Throughout this document, values are a machine-learned model's estimates of what the named functional would produce, not calculations or measurements. Some random noise has been added.

This section concerns the nearest-neighbour pair of one W atom in an interstitial position and the H_i defect in rutile GeO2, whose complex binding energy (sum of the two neutral formation energies minus that of the neutral pair) in surrogate HSE06 is about 0.20 eV.
In the case of ZnSe (F-43m) containing a single C interstitial and a single C interstitial as nearest neighbours, the pair stabilization energy (energy saved by combining two neutral defects into a neutral complex) from surrogate HSE06 is about 3.82 eV.
For a system consisting of interstitial vanadium and an interstitial Cr atom side by side in α-Al2O3, the surrogate HSE06 binding energy (neutral pair relative to its separate neutral parts, positive if bound) is 0.42 eV.
Surrogate HSE06 association energy (energy released on pairing, with all species neutral) for the Pd_i defect with C substituting for As as its nearest neighbour in zinc-blende BAs: 2.3 eV.
As for the Mn_i defect and N on the O sublattice in adjacent positions in the polar orthorhombic HfO2 lattice, the pair dissociation energy (energy needed to split the neutral pair into isolated neutral defects) with surrogate HSE06 comes out at 4.1 eV.
Q: What is the surrogate HSE06 binding energy (drop in energy from two distant neutral defects to one neutral pair) for the first-neighbour pair formed by the Sc_Si substitutional defect and P substituting for Si in Si3N4? A: 5.0 eV.
For Pt substituting for Zn in the first coordination shell of an interstitial Mo atom in wurtzite ZnO, the neutral-state binding energy at the surrogate HSE06 level of theory is 4.6 eV.
Our surrogate HSE06 estimate of the pair binding strength (energy by which the neutral pair lies below its separate neutral constituents) for the centre in TiO2 (P42/mnm) resulting from the capture of one N atom in an interstitial position by a vacant O site is 4.5 eV.
Property: pair stabilization energy (energy saved by combining two neutral defects into a neutral complex); system: Ag substituting for In next to the Cl_P substitutional defect in InP; surrogate HSE06 value: about 2.0 eV.
With surrogate HSE06, the neutral binding energy (referenced to the two isolated neutral defects, positive if pairing is favoured) for the first-neighbour pair formed by one F atom in place of a host Se atom and an adsorbed F atom in monolayer WSe2 is 2.6 eV.
The pair binding strength (energy by which the neutral pair lies below its separate neutral constituents) that surrogate HSE06 assigns to the nearest-neighbour configuration of an interstitial Cl atom and one S atom in an interstitial position in wurtzite BeO is about 1.9 eV.
For the first-neighbour pair formed by substitutional Br on the O site and an interstitial Mo atom in quartz-type GeO2, surrogate HSE06 gives the pair binding energy (energy of the isolated neutral defects minus that of the neutral pair) as -0.48 eV.
The pair dissociation energy (energy needed to split the neutral pair into isolated neutral defects) obtained with surrogate HSE06 for one Ag atom in an interstitial position as a nearest neighbour of Au on the In sublattice in In0.5Ga0.5As, with In and Ga in alternate (001) planes (the real alloy is mostly random) is 0.9 eV.
The surrogate HSE06 prediction for the neutral-pair binding energy of the S-on-N substitution directly beside the Na_i defect in wurtzite GaN is 0.64 eV.
Using surrogate HSE06, we find that the defect-pair binding energy (all species neutral, positive for attraction) for monolayer WSe2 with substitutional Ga on the W site sitting right next to one H atom adsorbed on the sheet is 2.1 eV.
System: an empty B lattice site and the Na_B substitutional defect side by side in BN (F-43m); functional: surrogate HSE06; binding energy (energy released when two neutral defects form a neutral pair): 1.78 eV.
